Estimates, from a fitted model

Columns: ML-estimated band gap [electron-volts]; ML-estimated bulk modulus [gigapascals]; ML-estimated thermal conductivity k [W/(m K)]
BaSe2CO6: 4.7, 36.3, 1.70
monoclinic Ag4HgS7Si2 (No. 9): 2.2, 52, 0.263
SrScSn0.02Si3.98N7: 4.6, 192, 6.3
KDySe2: 3.1, 39.9, 2.72
BaLiPO4 (Cmcm): 7.4, 68, 2.11
Al0.26In0.74As: 1.0, 63, 7.0
ZnIn2Se1.01Te2.99: 1.5, 33.0, 1.66
CeV2GaO8: 2.1, 115, 2.64
monoclinic BaSrGeS4 (No. 11): 3.4, 34.6, 1.06
AsI2.85O0.15: 2.2, 9.5, 0.472
TeS: 1.4, 17.0, 1.91
Ba0.86Ca0.14ZrO3: 4.9, 152, 4.09
CeAsTe0.8Se0.2: 0.52, 66, 1.23
Na2ZnSn2Te6: 1.1, 19.0, 0.63
Ba0.92Cu0.08O: 2.7, 74, 1.24
Hg3Na2Ge2Se8: 2.0, 25.7, 0.51